Surrogate-model predictions

| crystal | space group | case | functional | remark | result |
|---|---|---|---|---|---|
| wurtzite GaN | - | first-neighbour pair formed by an interstitial N atom and substitutional Y on the Ga site | ML-estimated HSE06 | - | binding energy (attraction positive) for Y_Ga(0) + N_i(-1) → Y_Ga–N_i(-1) 0.52 eV |
| polar orthorhombic HfO2 | - | substitutional W on the Hf site and Te on the O sublattice side by side | surrogate HSE06 | - | neutral binding energy 0.93 eV |
| α-Al2O3 | - | nearest-neighbour pair of substitutional Ga on the Al site and a single N atom replacing O | ML-predicted HSE06 | - | binding energy (attraction positive) for Ga_Al(0) + N_O(+1) → Ga_Al–N_O(+1) 0.21 eV |
| 4H-silicon carbide | - | vanadium–vacancy pair moving on the Si sublattice, net charge 0 | ML-estimated r2SCAN meta-GGA | - | migration barrier 5.05 eV |
| MgO | Fm-3m | vacancy-assisted Ge on Mg sites (with V_Mg) in the -2 charge state, rock-salt | ML-r2SCAN | - | migration barrier 2.25 eV |
| diamond cubic Si | - | nearest-neighbour pair of the Ag-on-Si substitution and S on the Si sublattice | ML-HSE06 | - | binding energy (positive if they attract) (Ag_Si(-1) + S_Si(0) → Ag_Si–S_Si(-1)) 2.27 eV |
| HfZrO4 | Pc | Se occupying one O site adjacent to Lu on the Zr sublattice, an ordered alloy | ML-estimated HSE06 | shallow levels aren't counted | +1/-1 thermodynamic level (from VBM) 2.04 eV |
| zincite (ZnO) | - | zinc atom at an interstitial site beside an extra, interstitial zinc atom | ML-HSE06 | - | binding energy (positive if they attract) (Fermi level at the conduction band's bottom) -0.53 eV |
| beta-Ga2O3 | C2/m | single K atom replacing Ga paired with Li occupying one Ga site at nearest-neighbour distance | ML-estimated HSE06 | shallow levels aren't counted | ε(0/-1) above the valence band maximum 1.89 eV |
| monoclinic ZrO2 | - | substitutional Sc on the Zr site and one Re atom in place of a host Zr atom side by side | ML-predicted HSE06 | - | binding energy (attraction positive) for Re_Zr(+2) + Sc_Zr(-1) → Re_Zr–Sc_Zr(+1) 0.51 eV |
| GaP | F-43m | interstitial Ca [+2], zinc-blende | ML-predicted HSE06 | - | rate-limiting migration barrier 1.42 eV |
| wurtzite AlN | - | nearest-neighbour pair of Zn on the Al sublattice and the Sn-on-Al substitution | ML-estimated HSE06 | - | binding energy (positive if they attract) (Sn_Al(+1) + Zn_Al(-1) → Sn_Al–Zn_Al(0)) 0.59 eV |
| cubic BN | - | nearest-neighbour pair of C occupying one B site and substitutional Mg on the B site | ML-predicted HSE06 | - | neutral complex dissociation energy 5.8 eV |
| rutile GeO2 | - | N_O-Ta_Ge pair | ML-HSE06 | - | binding energy for E_F pinned at the valence band's top -1.19 eV |
| ZnS | F-43m | Pt migration by the interstitial mechanism, zinc-blende, charge +2 | ML-estimated r2SCAN | - | diffusion barrier 1.02 eV |
| diamond | - | Au at a site normally held by C directly beside one Be atom in place of a host C atom | estimated HSE06 | - | pair binding energy for a Fermi level at the conduction band's bottom -1.71 eV |